Q: What does ML-r2SCAN with HSE06 band edges give for substitutional Au on the O site (Au_O) in trigonal BaSr2O3 (#164) (remark: further charges may be stable)?
A: The transition level ε(+/0) measured from the VBM is 2.34 eV.

Q: What does ML-r2SCAN+rVV10 give for amorphous Ge3As27Te50Se20 (remark: a learned potential made the glass)?
A: The formation energy per atom (E_form) is 0.07 eV/atom.

Q: What does ML-r2SCAN+rVV10 give for BL LiTa2S4 (remark: this method failed a lab check)?
A: The work of adhesion is 0.395 J/m2.

Task: estimate the ML-r2SCAN meta-GGA result for amorphous (SiO2)0.883(La2O3)0.117 (remark: a learned potential made the glass).
Answer: estimated band gap including tail states 4.53 eV

Task: estimate the ML-r2SCAN meta-GGA result for triclinic LiCuI2 (#1).
Answer: bulk modulus B0 19.3 GPa

Task: estimate the ML-r2SCAN meta-GGA result for tetragonal Y2TiSi2 (#127).
Answer: ΔHf -0.74 eV/atom

Q: What does ML-r2SCAN meta-GGA give for amorphous Zr47Co37Ta16 (remark: a learned potential made the glass; the modulus is about 15% above a fully relaxed glass's)?
A: The tensile modulus is 90 GPa.

Q: What does ML-r2SCAN meta-GGA give for a neutral Ge monovacancy (V_Ge) in monoclinic KNa3Al4Ge4O16 (#4) (Ge-rich limit)?
A: The formation energy is 9.57 eV.